Machine-learning estimates, not calculations

zinc-blende boron nitride [F-43m, cubic], Nb_i diffusion, q = +1 by ML-DFT (r2SCAN) → migration barrier 1.98 eV
ordered zinc-blende In0.5Ga0.5As [P-4m2, tetragonal], Pd_i diffusion, q = +2 by ML-predicted DFT (r2SCAN) → migration barrier 0.48 eV
LiTaO3 [R3c], S migration by the interstitial mechanism, rhombohedral, charge -2 by estimated DFT (r2SCAN) → migration barrier 1.2 eV
zinc-blende boron arsenide [F-43m, cubic], V_B-mediated Cd_B diffusion, q = -4 by ML-DFT (r2SCAN) → migration barrier 3.81 eV
polar orthorhombic hafnia [Pca2_1, orthorhombic], V_O-mediated Se_O diffusion, q = 0 by ML-estimated DFT (r2SCAN) → migration barrier 2.99 eV
bulk 2H-tungsten diselenide [P6_3/mmc, hexagonal], Ga_i diffusion, q = 0 by ML-estimated DFT (r2SCAN) → migration barrier 1.41 eV
tetragonal stannous oxide [P4/nmm, tetragonal], W_i diffusion, q = +3 by ML-DFT (r2SCAN) → migration barrier 1.34 eV
Al2O3 [R-3c], Li migration by the vacancy mechanism, corundum, on Al's site, paired with a vacancy of Al, charge -5 by ML-predicted hybrid DFT (HSE06) → migration barrier 2.13 eV
3C-silicon carbide [F-43m, cubic], Nb_i diffusion, q = +2 by ML-predicted DFT (r2SCAN) → migration barrier 2.08 eV
Ge (germanium), V_Ge-mediated Br_Ge diffusion, q = -2 by ML-predicted hybrid DFT (HSE06) → migration barrier 1.17 eV
Ga2O3 [C2/m], C migration by the vacancy mechanism, β-phase, on O's site, paired with a vacancy of O, charge -2 by ML-predicted DFT (r2SCAN) → migration barrier 3.57 eV
ZnTe (zinc telluride), He_i diffusion, q = 0 by surrogate hybrid DFT (HSE06) → migration barrier 0.63 eV
GaN (gallium(III) nitride), V_Ga-mediated Ta_Ga diffusion, q = -3 by surrogate DFT (r2SCAN) → migration barrier 2.48 eV
monoclinic zirconium dioxide [P2_1/c, monoclinic], B_i diffusion, q = -1 by ML-estimated DFT (r2SCAN) → migration barrier 1.67 eV
ZrN [Fm-3m], Sb migration by the vacancy mechanism, rock-salt, on N's site, paired with a vacancy of N by ML-predicted DFT (r2SCAN) → migration barrier 4.2 eV
Si (silicon), V_Si-mediated Lu_Si diffusion, q = +3 by ML-predicted DFT (r2SCAN) → migration barrier 2.45 eV
GaAs (gallium(III) arsenide), V_As-mediated Cl_As diffusion, q = +3 by surrogate DFT (r2SCAN) → migration barrier 2.33 eV
rutile germania [P4_2/mnm, tetragonal], B_i diffusion, q = +3 by ML-estimated hybrid DFT (HSE06) → migration barrier 1.05 eV
bixbyite indium(III) oxide [Ia-3, cubic], V_In-mediated Mn_In diffusion, q = -3 by surrogate DFT (r2SCAN) → migration barrier 2.09 eV
β-silicon nitride [P6_3/m, hexagonal], Nb_i diffusion, q = +2 by estimated DFT (r2SCAN) → migration barrier 1.24 eV
ZnSe (zinc(II) selenide), Ni_i diffusion, q = +2 by estimated DFT (r2SCAN) → migration barrier 0.51 eV
SiO2 [P3221], C migration by the interstitial mechanism, α-quartz, charge +4 by ML-hybrid DFT (HSE06) → migration barrier 1.63 eV
HfZrO4 [Pc], Cu migration by the interstitial mechanism, ordered ferroelectric, charge +1 by estimated DFT (r2SCAN) → migration barrier 1.2 eV
AlAs (aluminum arsenide), Ga_i diffusion, q = 0 by ML-predicted hybrid DFT (HSE06) → migration barrier 1.31 eV